ML estimates for materials that may not exist:

Q: What does ML-r²SCAN shifted to the HSE06 gap give for Sc2TeO6 in P321?
A: The direct-transition absorption onset at α = 10 × 10⁴ cm⁻¹ is 5.73 eV.

Task: estimate the ML-r²SCAN+rVV10 shifted to the HSE06 gap result for MgGa2TeSeS2 in P-1.
Answer: direct-transition absorption onset at α = 10 × 10⁴ cm⁻¹ 3.58 eV

Q: What does ML-r²SCAN+U shifted to the HSE06 gap give for Sr3Ni2Si4O14 in #15?
A: The direct-transition absorption onset at α = 10 × 10⁴ cm⁻¹ is 3.07 eV.

Task: estimate the ML-r²SCAN+U shifted to the HSE06 gap result for Ca5Mg3S2O6 in #6.
Answer: direct-transition absorption onset at α = 10 × 10⁴ cm⁻¹ 5.35 eV

Q: What does ML-r²SCAN shifted to the HSE06 gap+SOC give for BiTiNbO6 in #163?
A: The direct-transition absorption onset at α = 10 × 10⁴ cm⁻¹ is 3.65 eV.

Task: estimate the ML-r²SCAN shifted to the HSE06 gap result for Li4Sr3Si2N6 in C2/m.
Answer: direct-transition absorption onset at α = 10 × 10⁴ cm⁻¹ 4.22 eV

Q: What does ML-r²SCAN shifted to the HSE06 gap give for Mg3PN in #167?
A: The direct-transition absorption onset at α = 10 × 10⁴ cm⁻¹ is 3.27 eV.

Q: What does ML-r²SCAN shifted to the HSE06 gap give for Mg3MoN4 in P21/m?
A: The direct-transition absorption onset at α = 10 × 10⁴ cm⁻¹ is 3.97 eV.

Task: estimate the ML-r²SCAN shifted to the HSE06 gap result for Tl2KInF6 in Fm-3m.
Answer: direct-transition absorption onset at α = 10 × 10⁴ cm⁻¹ 5.86 eV

Q: What does ML-r²SCAN shifted to the HSE06 gap give for Cs2FrCdH5 in #140?
A: The direct-transition absorption onset at α = 10 × 10⁴ cm⁻¹ is 4.37 eV.

Task: estimate the ML-r²SCAN+rVV10 shifted to the HSE06 gap result for GdTeI in #59.
Answer: direct-transition absorption onset at α = 10 × 10⁴ cm⁻¹ 2.80 eV

Task: estimate the ML-r²SCAN+rVV10 shifted to the HSE06 gap result for Cs2GaBSe4 in #5.
Answer: direct-transition absorption onset at α = 10 × 10⁴ cm⁻¹ 4.04 eV

Q: What does ML-r²SCAN shifted to the HSE06 gap+SOC give for AlTl2Te2AuBr12 in P312?
A: The direct-transition absorption onset at α = 10 × 10⁴ cm⁻¹ is 2.24 eV.

Q: What does ML-r²SCAN shifted to the HSE06 gap+SOC give for C15H12N4O4 in #2?
A: The direct-transition absorption onset at α = 10 × 10⁴ cm⁻¹ is 3.14 eV.

Q: What does ML-r²SCAN+rVV10 shifted to the HSE06 gap give for Ba4HfP4 in P-43n?
A: The direct-transition absorption onset at α = 10 × 10⁴ cm⁻¹ is 2.16 eV.

Task: estimate the ML-r²SCAN shifted to the HSE06 gap result for Bi6MgO8(WO4)2 in #5.
Answer: direct-transition absorption onset at α = 10 × 10⁴ cm⁻¹ 4.52 eV

Q: What does ML-r²SCAN shifted to the HSE06 gap give for Na6Tb2Ga3BS12 in #107?
A: The direct-transition absorption onset at α = 10 × 10⁴ cm⁻¹ is 4.24 eV.

Q: What does ML-r²SCAN+rVV10 shifted to the HSE06 gap give for C6H14Br4N4 in Pnnm?
A: The direct-transition absorption onset at α = 10 × 10⁴ cm⁻¹ is 3.90 eV.

Task: estimate the ML-r²SCAN shifted to the HSE06 gap result for SrLa3SbSe4 in Cmc21.
Answer: direct-transition absorption onset at α = 10 × 10⁴ cm⁻¹ 2.01 eV

Task: estimate the ML-r²SCAN shifted to the HSE06 gap result for RaIrF6 in #12.
Answer: direct-transition absorption onset at α = 10 × 10⁴ cm⁻¹ 4.67 eV

Task: estimate the ML-r²SCAN+rVV10 shifted to the HSE06 gap result for Ca6EuPa3Sn2I24 in #1.
Answer: direct-transition absorption onset at α = 10 × 10⁴ cm⁻¹ 4.05 eV

Task: estimate the ML-r²SCAN shifted to the HSE06 gap result for K11YMg3Cu6F32 in #62.
Answer: direct-transition absorption onset at α = 10 × 10⁴ cm⁻¹ 5.35 eV

Task: estimate the ML-r²SCAN shifted to the HSE06 gap result for Si2PNCl2 in #143.
Answer: direct-transition absorption onset at α = 10 × 10⁴ cm⁻¹ 5.18 eV

Q: What does ML-r²SCAN+rVV10 shifted to the HSE06 gap give for CuP4Se3I in #64?
A: The direct-transition absorption onset at α = 10 × 10⁴ cm⁻¹ is 2.85 eV.

Task: estimate the ML-r²SCAN+U shifted to the HSE06 gap result for Nb5Pb3O16 in Pnma.
Answer: direct-transition absorption onset at α = 10 × 10⁴ cm⁻¹ 1.69 eV

Task: estimate the ML-r²SCAN shifted to the HSE06 gap result for Ag2Se2O7 in #2.
Answer: direct-transition absorption onset at α = 10 × 10⁴ cm⁻¹ 4.40 eV

Q: What does ML-r²SCAN+rVV10 shifted to the HSE06 gap give for C36H30Br2MnO2P2 in #1?
A: The direct-transition absorption onset at α = 10 × 10⁴ cm⁻¹ is 5.11 eV.

Task: estimate the ML-r²SCAN+rVV10 shifted to the HSE06 gap result for Cs2As3 in Fmmm.
Answer: direct-transition absorption onset at α = 10 × 10⁴ cm⁻¹ 1.60 eV

Q: What does ML-r²SCAN+rVV10 shifted to the HSE06 gap give for K2CePuSe4 in #10?
A: The direct-transition absorption onset at α = 10 × 10⁴ cm⁻¹ is 3.88 eV.

Q: What does ML-r²SCAN+rVV10 shifted to the HSE06 gap give for C2H10O3Se in #14?
A: The direct-transition absorption onset at α = 10 × 10⁴ cm⁻¹ is 6.28 eV.

Task: estimate the ML-r²SCAN+rVV10 shifted to the HSE06 gap result for NaSi2GeB11 in #63.
Answer: direct-transition absorption onset at α = 10 × 10⁴ cm⁻¹ 3.76 eV

Q: What does ML-r²SCAN+rVV10 shifted to the HSE06 gap give for Rb6O(AsO4)Br in P321?
A: The direct-transition absorption onset at α = 10 × 10⁴ cm⁻¹ is 5.03 eV.